However they are worded, all statements below give machine-learned estimates of the named method's results, not calculations or measurements. Some random noise has been added.

We consider a defect pair in SrTiO3 with Sb substituting for O next to the Hf_Ti substitutional defect (remark: all defects neutral), for which the ML-predicted HSE06 defect-defect binding energy is about -0.7 eV.
The binding energy (energy released when two neutral defects form a neutral pair) for the N_O substitutional defect in the first coordination shell of interstitial Co in CeO2 (Fm-3m), according to ML-predicted HSE06, is 2.7 eV.
Here the neutral binding energy (referenced to the two isolated neutral defects, positive if pairing is favoured) for crystalline InGaZnO4, with Ga and Zn ordered in rows with the Br_O substitutional defect sitting right next to a single Ag interstitial is given by ML-predicted HSE06 as -0.2 eV.
The ML-predicted HSE06 number for the pairwise binding energy of a complex of Si occupying one Sb site and one Ba atom in place of a host Ga atom at nearest-neighbour separation in GaSb (F-43m) (remark: all defects neutral) is 0.49 eV.
System: an extra vanadium atom between lattice sites adjacent to the Cl-on-O substitution in ZrO2 (P21/c); functional: ML-predicted HSE06; binding energy (neutral pair relative to its separate neutral parts, positive if bound): -0.91 eV.
The entry for a single Cl atom replacing O in the first coordination shell of a single Se atom replacing O in TiO2 (P42/mnm) records the ML-predicted HSE06 defect-pair binding energy (all species neutral, positive for attraction) as 0.4 eV.
For substitutional C on the Ge site and one Si atom in place of a host O atom on neighbouring sites in quartz-type GeO2, ML-predicted HSE06 gives the binding energy (neutral pair relative to its separate neutral parts, positive if bound) as about 2.39 eV.
We report the ML-predicted HSE06 pair binding energy (neutral charge states, negative if unbound) for the Ca-on-W substitution in the first coordination shell of a vacant W site in bulk 2H-WSe2 as about 0.6 eV.
ML-predicted HSE06 neutral-pair binding energy for the nearest-neighbour configuration of P substituting for Ti and one Hf atom in an interstitial position in tetragonal SrTiO3: 2.0 eV.
The ML-predicted HSE06 result for the defect-pair binding energy of the Nb_i defect next to the O vacancy in LaAlO3 (remark: all defects neutral) is about 2.8 eV.
In the case of Bi on the Ga sublattice immediately neighbouring an extra Cr atom between lattice sites in In0.5Ga0.5As, with In and Ga in alternate (001) planes (the real alloy is mostly random), the defect-pair binding energy (all species neutral, positive for attraction) from ML-predicted HSE06 is about 0.6 eV.
What does ML-predicted HSE06 give for the binding energy of Mg substituting for Mo and the Zr_i defect on neighbouring sites in bulk 2H-MoS2 (remark: all defects neutral)? about 2.0 eV.
Estimated pair binding energy (energy of the isolated neutral defects minus that of the neutral pair) for the nearest-neighbour configuration of P at a site normally held by Se and an extra W atom on the monolayer in monolayer WSe2 (ML-predicted HSE06): about 0.4 eV.
